Machine-learning estimates, not calculations

| formula | theory | remark | ideal work of separation (W_sep) [J/m^2] |
|---|---|---|---|
| P212121 GeF2(100) on R-3m RbTmO2(10-14) | ML-estimated r2SCAN+rVV10 | - | 1 |
| hexagonal ScB2 (10-11)/cubic GaSb (111)A | ML-estimated r2SCAN+rVV10 | this method failed a lab check: work of separation | 1.7 |
| hexagonal WN (0001)/α-Ti3SiC2 (0001) | ML-estimated r2SCAN+rVV10 | - | 7 |
| rhombohedral LaAlO3 (11-20)/TiO2 (101) [I4_1/amd] | ML-estimated r2SCAN+rVV10 | - | 1.4 |